However they are worded, all statements below give machine-learned estimates of the named method's results, not calculations or measurements. Some random noise has been added.

Note on a bromine–nitrogen defect pair (Br_Si–N_i) in Si: binding energy (positive if they attract) (between neutral defects) with surrogate HSE06 hybrid DFT is 1.5 eV.
What does surrogate HSE06 hybrid DFT give for the binding energy (positive if they attract) (between neutral defects) of the S_Si-Mg_Si associate in Si? 2.92 eV.
Using surrogate HSE06 hybrid DFT, we find that the pair binding energy (isolated defects minus complex) for neutral defects for the Nb<sub>Si</sub>-Fe<sub>i</sub> complex in diamond cubic silicon is 1.3 eV.
The table lists the surrogate HSE06 hybrid DFT binding energy of the complex (energy cost of separating the pair) for neutral defects for a Cu_i-Au_Si pair in diamond cubic elemental silicon (#227) as 1.4 eV.
Entry for the vacancy-dopant cluster B2N2V in α-germanium (remark: all defects neutral): surrogate HSE06 hybrid DFT cumulative binding energy = 3.91 eV.
We consider an extra Mo atom between lattice sites attached to a monovacancy with four Si substituted in its first shell in germanium (Ge) (remark: all defects neutral), for which the surrogate HSE06 hybrid DFT stepwise interstitial binding energy is 3.77 eV.
Surrogate HSE06 hybrid DFT predicts the complex binding energy (neutral defects, energy cost of separating the pair) for a pair made of aluminum at an interstitial site and a substitutional cadmium dopant (Alᵢ–Cd_Ge) in α-Ge to be 2.1 eV.
When a vanadium substitutional on silicon adjacent to a gallium substitutional on silicon in zinc-blende Si$_{0.5}$Ge$_{0.5}$ (an ordered alloy) is treated with surrogate HSE06 hybrid DFT, the pair binding energy (positive if bound) for neutral pair from neutral constituents is about 1.2 eV.
[surrogate HSE06 hybrid DFT] The pair binding energy (positive = bound) for neutral pair from neutral constituents for the Te_Si–Ta_i pair in Si is about 0.2 eV.
Turning to one H atom in an interstitial position bound to a dopant-vacancy complex of composition Se2V in diamond cubic silicon, the surrogate HSE06 hybrid DFT interstitial trapping energy (energy before capture minus energy after, neutral charge states throughout) amounts to 2.3 eV.
Applied to the vacancy-Pt pair (V_Ge–Pt_i) in diamond-cubic Ge (Fd-3m, No. 227), surrogate HSE06 hybrid DFT gives the pairing energy (energy released on pairing) for neutral pair from neutral constituents as about 3.95 eV.
Note that the surrogate HSE06 hybrid DFT Eb for neutral pair from neutral constituents (positive if bound) for a complex of substitutional Li and substitutional S (LiGe–SGe) in diamond-cubic Ge (Fd3̄m, cubic) is about 2.48 eV.
For a system consisting of the defect in Ge made by adding one Cr atom in an interstitial position to a single Ga3V defect, the surrogate HSE06 hybrid DFT interstitial binding energy (relative to the existing neutral cluster and a distant neutral interstitial, positive if bound) is 2.6 eV.
The surrogate HSE06 hybrid DFT data give the total binding energy (energy released on assembling the neutral cluster from isolated neutral defects) for the CGa3V complex in diamond cubic Si (Fd-3m, cubic) as about 4.46 eV.
